{"compound": "cubic Ba2AgAs (barium silver arsenide)", "space_group": "Fm-3m", "method": "ML-r2SCAN and r2SCAN+rVV10", "electronic permittivity": 21}
{"compound": "hexagonal NaBaSb (sodium barium antimonide)", "space_group": "P-62m", "method": "ML-r2SCAN+rVV10", "energy of formation [eV/atom]": -1.1}
{"compound": "monoclinic Li5RuO5 (lithium ruthenium oxide)", "space_group": "C2/m", "method": "ML-DFT (r2SCAN)", "mean electron mass [m_e]": 3}
{"compound": "ScVIr2Sb2", "space_group": "I-42d", "system": "at 300 K", "method": "ML-DFT (r2SCAN)", "isotopically pure lattice thermal conductivity [W/(m K)]": 10}
{"compound": "amorphous Si47Y47Ti6 oxide", "method": "ML-DFT (r2SCAN)", "remark": "a learned potential made the glass", "estimated gap with tail states [eV]": 3.6}
{"compound": "Sb0.42Te0.39S0.19 glass", "method": "ML-r2SCAN+rVV10", "remark": "a learned potential made the glass", "Young's modulus [GPa]": 21}
{"compound": "cubic Au", "space_group": "Fm-3m", "system": "single yttrium impurity atom", "method": "ML-DFT (r2SCAN)", "heat of solution from its element [eV]": -2.7}
{"compound": "tetragonal ZnSiP2", "space_group": "I-42d", "method": "ML-DFT (r2SCAN)", "mean lattice thermal conductivity with one isotope of each element at 300 K by the Boltzmann equation in r2SCAN [W/(m K)]": 30}
{"compound": "Cu(Sn) alloy at 600 K", "method": "ML-DFT (r2SCAN)", "free energy of segregation to grain boundaries [eV]": -0.6}
{"compound": "Ta0.57As0.43 glass", "method": "ML-r2SCAN+rVV10", "remark": "a learned potential made the glass", "density [g/cm³]": 12.2}
{"compound": "tetragonal Mg4BeSe5 (magnesium beryllium selenide)", "space_group": "I-4", "system": "Zn interstitial (Zn(i))", "method": "an ML model of the study of a defect (r2SCAN+rVV10, against HSE06's band edges)", "remark": "further charges may be stable", "defect's formation energy in mid-gap, under the growth that favours it [eV]": 1.9}
{"compound": "rhombohedral Mg-Cu-Ga-Al compound Mg4Cu2GaAl", "space_group": "R-3m", "method": "ML-DFT (r2SCAN)", "shear modulus [GPa]": 31}